Surrogate-model predictions

At the estimated HSE06 level, a nearest-neighbor pair of tin at an aluminum site and arsenic on the aluminum site in rhombohedral LaAlO3 [R-3c] shows a binding energy, neutral complex from neutral partners of 0.27 eV.